Output of a DFT surrogate for materials that may not exist (not first-principles results).

ML-DFT (r2SCAN) run on Ni2SnY2 in Immm finished: ωp = 3.65 eV
ML-r2SCAN+rVV10 with HSE06 band edges run on F-43m CdS(111)A on P63/mmc MoTe2(0001), fit 2 finished: valence-band offset (film minus the substrate) = -0.40 eV